# Estimates from a network trained on simulations

Be$_{4}$WN$_{4}$ in P3m1 by ML-r2SCAN, quasi-harmonic to first order -> r²SCAN orientation-averaged coefficient of linear thermal expansion at 300 K 5.7 ×10⁻⁶ K⁻¹
ScAlN$_{2}$(110) [wurtzite (10-10)]/Ca$_{4}$Bi$_{2}$O(001) interface by ML-r2SCAN+rVV10 with HSE06 band edges -> E$_{v}$(ScAlN$_{2}$) - E$_{v}$(Ca$_{4}$Bi$_{2}$O) -2.89 eV
monolayer InSe in contact with Ru(10$\bar{1}$1) by ML-r2SCAN+rVV10 -> unrelaxed work of separation W$_{sep}$ 3.56 J m⁻²
Al$_{2}$(B$_{3}$O$_{7}$)(OH) in Pnma, (001) facet, from the bulk band edges by ML-r²SCAN -> IP 8.03 eV
WO(S$_{2}$O$_{5}$)(SO$_{3}$) in Cc by ML-r2SCAN+rVV10 -> conduction-band effective mass 4.4 m_e
monolayer WSSe (S side down) in contact with PtTe$_{2}$ by ML-r2SCAN+rVV10 -> unrelaxed work of separation W$_{sep}$ 0.29 J m⁻²
In0.0625Ga0.9375N/Al0.0625Ga0.9375N on GaN(0001) by ML-HSE06 + spin-orbit coupling (remark: this method failed a lab check) -> E$_{v}$(In$_{0.0625}$Ga$_{0.9375}$N) - E$_{v}$(Al$_{0.0625}$Ga$_{0.9375}$N) 0.13 eV
Gd(HF)(BF4)2F in P21/m by ML-r²SCAN -> ε$_{s}$ 5.58
AuZn$_{6}$Ga$_{2}$ in Immm by ML-r²SCAN -> ω$_{p}$ 6.80 eV
monolayer TiS$_{3}$ in contact with Ca$_{2}$N by ML-r2SCAN+rVV10 -> unrelaxed work of separation W$_{sep}$ 2.91 J m⁻²
LaRh2Si2 in I4/mmm, neutral La vacancy, La-rich by ML-r²SCAN -> formation energy E$_{f}$ 4.17 eV
Ni8Zn3Ge13 in F-43m by ML-r²SCAN -> bulk modulus K 124 GPa
Fe2AlS4 in Fd-3m by ML-r²SCAN -> estimated bandgap energy 0.00 eV
TbNiZn in Pnma by ML-r²SCAN -> ω$_{p}$ 3.83 eV
CdZn$_{3}$S$_{4}$ in P$\bar{4}$3m, Cd–Zn exchange defect, charge: 0 by ML-r²SCAN -> formation energy of a close antisite pair -0.10 eV
amorphous Fe31Si31Y22Al16 oxide by an ML model of a learned potential -> specific mass 3.62 g/cm³